Throughout this document, values are a machine-learned model's estimates of what the named functional would produce, not calculations or measurements. Some random noise has been added.

Turning to Te on Se's site next to interstitial C in zinc-blende ZnSe (F-43m), the surrogate HSE06 binding energy (positive if they attract) (between neutral defects) amounts to about 0.6 eV.
For the (Ta_i–Sc_i) defect complex in 2H-MoS2, the binding energy (positive if they attract) (between neutral defects) at the surrogate HSE06 level of theory is 0.5 eV.
The surrogate HSE06 prediction for the complex binding energy for neutral defects (isolated defects minus complex) of the complex formed by Se at the As position and Li at an interstitial site in AlAs is 0.43 eV.
This section concerns a complex of phosphorus incorporated on the silicon sublattice and the iron interstitial in alpha-quartz SiO₂, whose complex binding energy (neutral pair from neutral constituents, positive means attraction) in surrogate HSE06 is 0.95 eV.
When a complex of Cu occupying one Mo site and a vacancy left by a missing Mo atom at nearest-neighbour separation in MoSe2 monolayer is treated with surrogate HSE06, the neutral-state binding energy is 1.4 eV.
For reference, the surrogate HSE06 pair binding energy for neutral pair from neutral constituents (energy cost of separating the pair) for a rhenium atom occupying a hafnium lattice site neighboring a lithium atom occupying a hafnium lattice site (Re_{Hf}–Li_{Hf}) in m-hafnium(IV) oxide is about 2.79 eV.
Within surrogate HSE06, the complex binding energy (positive means attraction) for neutral defects for F on O's site next to vanadium on Sn's site in alpha-SnO (P4/nmm) comes to 0.0 eV.
The binding energy E_b for neutral pair from neutral constituents (positive = bound) that surrogate HSE06 assigns to a vacancy of Be next to B on Be's site in wurtzite BeO (P63mc) is 6.7 eV.
Going by surrogate HSE06, the pair binding energy (energy of the isolated neutral defects minus that of the neutral pair) for the Sb_S substitutional defect paired with substitutional Hf on the W site at nearest-neighbour distance in WS2 monolayer should be 0.92 eV.
For the vacancy-lanthanum pair (V_Zn–La_Zn) in ZnSe (zinc monoselenide), we find the surrogate HSE06 binding energy (positive if they attract) (between neutral defects) to be about 3.0 eV.
Within the surrogate HSE06 approximation, the complex binding energy (neutral pair from neutral constituents, > 0 is attractive) for a complex of tungsten at the aluminum position and an interstitial cobalt atom in theta-Al2O3 takes the value about 2.97 eV.
The surrogate HSE06 number for the E$_b$ for neutral pair from neutral constituents (isolated defects minus complex) of Co on Ce's site next to Ru on Ce's site in ceria (CeO2) (Fm-3m) is about 0.8 eV.
Checked the surrogate HSE06 binding energy E_b (neutral pair from neutral constituents, positive = bound) for a pair made of a tellurium-for-oxygen substitution and a calcium-for-yttrium substitution in cubic Y₂O₃ and got about 1.0 eV.
With the surrogate HSE06 functional, the binding energy Eb (neutral pair from neutral constituents, energy released on pairing) for a germanium–carbon defect pair (Ge(Zr)–C(O)) in HZO (Pc, ordered alloy structure) works out to about 1.62 eV.
For the binding energy (positive if they attract) (between neutral defects) for a defect pair of C at the Al position and Cr at the Al position in zincblende AlAs (#216), the surrogate HSE06 value is 0.7 eV.
In surrogate HSE06, the binding energy (> 0 is attractive) for neutral pair from neutral constituents associated with a defect pair of indium-site carbon and a manganese interstitial defect (C_In–Mn_i) in ZB InP is 3.62 eV.
